The numbers that follow are not calculations or measurements: all are machine-learned estimates of what the specified method would give. Some random noise has been added.

Checked the ML-r2SCAN relaxed separation work (lower of the values for leaving the impurity on the film or on the substrate) for CdF2(111) (fluorite structure) covered first with an amount of N equivalent to 0.92 ML and then with Ag(001) (remark: not checked against measurements) and got about 0.0 J/m2.
For Bi(0001)/polar orthorhombic hafnia-type HfO2(110) with Mn at 13.7 atoms per nm² between film and substrate (remark: this method failed a lab check: a work of adhesion's change between two substrates), the work of separation after relaxation at the ML-r2SCAN+rVV10 level of theory is about 1.6 J/m2.
With the ML-HSE06 functional, the binding energy (energy released when two neutral defects form a neutral pair) for the Si-on-Sb substitution adjacent to an extra F atom between lattice sites in GaSb works out to about 1.0 eV.
The relaxed adhesion energy (work per area to split the interface, minimized over which surface keeps the impurity) obtained with ML-r2SCAN+rVV10 for a film of Os(0001) on GeO2(110) (rutile structure) with 1.4 atoms of C per square nanometre at the interface (remark: this method failed a lab check: a work of adhesion's change between two substrates) is 1.5 J/m2.
Within ML-r2SCAN, the interface segregation energy (referenced to the dopant inside the semiconductor, negative if the best interface site attracts it) for an extra N atom between lattice sites at the buried interface of Nb-covered Ge(001) (remark: an idealized interface) comes to -4.7 eV.
For a pair of adjacent defects in CdTe (F-43m) comprising one W atom in an interstitial position and one O atom in place of a host Te atom (remark: all defects neutral), the pairwise binding energy expected from ML-HSE06 is about 2.5 eV.
The relaxed separation work obtained with ML-r2SCAN for the interface between Sn(100) and Ta2O5(100) (B-type pentoxide structure) containing 5.6e14 atoms/cm² of F (remark: not checked against measurements) is about 0.9 J/m2.
The table lists the ML-HSE06 pair binding energy (neutral charge states, negative if unbound) for vanadium at an interstitial site as a nearest neighbour of the Cu interstitial in ZrO2 as -0.01 eV.
Property: binding energy (separated minus paired, all defects neutral); system: a defect pair in Cu2O with an interstitial Ta atom next to substitutional Br on the O site; ML-HSE06 value: about 0.0 eV.
Next is a layer of Os(0001) on a substrate of Fe2P-type Pd2Si(11-21) with a sheet density of 9.4e14 O atoms per cm² sandwiched between them (remark: this method has passed no lab check, and failed one on pairs that react), where ML-r2SCAN+rVV10 puts the relaxed work of separation at 1.93 J/m2.
The ML-r2SCAN number for the relaxed film-substrate work of separation of YOF(0001) (rhombohedral oxyfluoride structure) coated with CuAu(101), with O at a dose of 3.2e14 cm^-2 at the boundary (remark: not checked against measurements) is about 0.5 J/m2.
With the ML-HSE06 functional, the pair dissociation energy (energy needed to split the neutral pair into isolated neutral defects) for C at an interstitial site and In on the Zr sublattice on neighbouring sites in ZrO2 works out to about 1.86 eV.
